Estimates for ideal, clean interfaces

zirconium (0001) on top of potassium (111) was studied in estimated r2SCAN+rVV10, where its work of interfacial separation equals 0.99 J/m².